Surrogate-model predictions

| crystal | theory | remark | result |
|---|---|---|---|
| P6/mmm ThNi2(0001) on Fm-3m Ir2P(111) | ML-predicted r²SCAN+rVV10 | - | interface separation energy 5.3 J/m² |
| film of Ta₂N(0001) on Mo₂C(010) | ML-predicted r²SCAN+rVV10 | - | interface separation energy 5.7 J/m² |
| Ta(110) on a B-terminated MgB₂(10−14) substrate | ML-predicted r²SCAN+rVV10 | this method has passed no lab check, and failed one on pairs that react | work of interfacial separation per unit area 3.4 J/m² |
| Fm-3m Pt(111) on Pnma PtGe(101) | ML-predicted r²SCAN+rVV10 | - | interface separation energy 3.4 J/m² |
| film of Nb₅N₆(10-12) on Ca₂GeO₄(100) | ML-predicted r²SCAN+rVV10 | this method failed a lab check: work of separation | interface separation energy 1.5 J/m² |
| film of PrMg₂(110) on CuInTe₂(110) | ML-predicted r²SCAN+rVV10 | this method failed a lab check: work of separation | interface separation energy 1.9 J/m² |
| I41/amd YPO4(110) on Pm-3m KZnF3(110) | ML-predicted r²SCAN+rVV10 | - | interface separation energy 0.8 J/m² |
| film of WC(10-10) on Co₂FeGa(100) | ML-predicted r²SCAN+rVV10 | - | interface separation energy 5.4 J/m² |
| film of Ba₃P₄(010) on RbLaSe₂(0001) | ML-predicted r²SCAN+rVV10 | - | interface separation energy 0.6 J/m² |
| P-3m1 Ag2F(01-11) on I-4 Ni3P(101) | ML-predicted r²SCAN+rVV10 | - | interface separation energy 1.9 J/m² |
| film of Mo₅Ge₃(101) on Ag(110) | ML-predicted r²SCAN+rVV10 | - | interface separation energy 2.2 J/m² |
| I4/m Ti5Se4(100) on R3m NiS(02-21) | ML-predicted r²SCAN+rVV10 | - | interface separation energy 1.2 J/m² |
| film of MnGa(001) on PdSi(011) | ML-predicted r²SCAN+rVV10 | - | interface separation energy 3.1 J/m² |
| film of Gd₂BiO₂(103) on Te(10-10) | ML-predicted r²SCAN+rVV10 | this method failed a lab check: work of separation | interface separation energy 0.7 J/m² |
| film of ZrGe(110) on As(0001) | ML-predicted r²SCAN+rVV10 | - | interface separation energy 1.1 J/m² |
| film of Cu₂SiSe₃(010) on MoO₃(100) | ML-predicted r²SCAN+rVV10 | - | interface separation energy 0.7 J/m² |
| film of Nb₄AlC₃(0001) on hexagonal GaN(11-20) | ML-predicted r²SCAN+rVV10 | this method failed a lab check: work of separation | interface separation energy 3 J/m² |
| film of CuAl₂(110) on PtGe(101) | ML-predicted r²SCAN+rVV10 | - | interface separation energy 2.6 J/m² |
| film of hexagonal La(0001) on LaFeO₃(110) | ML-predicted r²SCAN+rVV10 | this method failed a lab check: work of separation | interface separation energy 2.3 J/m² |
| film of LaPd₃(110) on La₂O₂Se(01-11) | ML-predicted r²SCAN+rVV10 | this method failed a lab check: work of separation | interface separation energy 1.4 J/m² |
| film of BaMoO₃(110) on BaNb₇O₉(001) | ML-predicted r²SCAN+rVV10 | - | interface separation energy 1.2 J/m² |
| film of ilmenite-type CaSnO₃(01-12) on ZnSe(110) | ML-predicted r²SCAN+rVV10 | - | interface separation energy 0.9 J/m² |
| Pm-3m Ti3AlN(110) on C2/c Li3TaO4(001) | ML-predicted r²SCAN+rVV10 | this method failed a lab check: work of separation | interface separation energy 2.8 J/m² |
| film of Sn(100) on Cu(100) | ML-predicted r²SCAN+rVV10 | - | interface separation energy 2.1 J/m² |
| film of Cr(100) on YGe₃(001) | ML-predicted r²SCAN+rVV10 | - | interface separation energy 2.7 J/m² |
| Pmmn RuB2(001) on P63mc MgTe(10-10) | ML-predicted r²SCAN+rVV10 | this method failed a lab check: work of separation | interface separation energy 1.6 J/m² |
| film of TbAs(100) on CuAl₂(110) | ML-predicted r²SCAN+rVV10 | - | interface separation energy 1.4 J/m² |
| Rh(001) on a Sn-terminated CaSnO₃(010) substrate | ML-predicted r²SCAN+rVV10 | this method failed a lab check: a work of adhesion's change between two substrates | work of interfacial separation per unit area 2.4 J/m² |
| film of cubic SrZrO₃(100) on CdGeAs₂(100) | ML-predicted r²SCAN+rVV10 | - | interface separation energy 1.2 J/m² |
| Ga(010) on a ZnO(10−10) substrate | ML-predicted r²SCAN+rVV10 | this method failed a lab check: a work of adhesion's change between two substrates | work of interfacial separation per unit area 1.5 J/m² |
| P21/m HfTe3(001) on Pnma LaInO3(110) | ML-predicted r²SCAN+rVV10 | this method failed a lab check: work of separation | interface separation energy 0.4 J/m² |
| film of Cd(10-11) on Cd₂GeAs₄(001) | ML-predicted r²SCAN+rVV10 | this method failed a lab check: work of separation | interface separation energy 0.8 J/m² |